Estimated by a model fitted to DFT

compound	functional	remark	work of separation W_sep [J m-2]
Ba(110) on Nb2O5(111) (B-type pentoxide structure)	surrogate r2SCAN+rVV10	this method failed a lab check: a work of adhesion's change between two substrates	1.9
P42/mnm MoO2(101) on I4/mmm TiAl3(112)	surrogate r2SCAN+rVV10	-	2.8
BaS₃(100) [P4̄2₁m] with an YSF(0001) [P6₃/mmc] overlayer	surrogate r2SCAN+rVV10	-	1.3
LaRhO₃(001) [Pnma] with a NdRhO₃(001) [Pnma] overlayer	surrogate r2SCAN+rVV10	-	3.3
TmAu(110) [Pm3̄m] with an YGe(001) [Cmcm] overlayer	surrogate r2SCAN+rVV10	-	1.9
Ag₃Sn(100) [Pmmn] with a BaNbO₃(110) [Pm3̄m] overlayer	surrogate r2SCAN+rVV10	-	1
Ti(101̄1) [P6₃/mmc] with a LaMg(100) [Pm3̄m] overlayer	surrogate r2SCAN+rVV10	-	2.3
C2/m Hf2Te(100) on R-3m Bi2Te3(0001)	surrogate r2SCAN+rVV10	this method failed a lab check: work of separation	1